Estimates for ideal, clean interfaces

I4/mmm VNi3(001) grown on Fm-3m gold(111) by ML-estimated r2SCAN+rVV10 → interface separation energy 3.74 J m⁻²
Fm-3m gold(111) grown on I4/mmm TaNi2(110) by ML-estimated r2SCAN+rVV10 → interface separation energy 3.44 J m⁻²
P-6m2 MoP(10-11) on R-3m RbDyO2(0001) by ML-estimated r2SCAN+rVV10 (remark: this method failed a lab check: work of separation) → interface separation energy 0.42 J m⁻²
Fm-3m Co2MnSn(100) grown on Pa-3 platinum diarsenide (100) by ML-estimated r2SCAN+rVV10 (remark: this method failed a lab check: work of separation) → interface separation energy 3.19 J m⁻²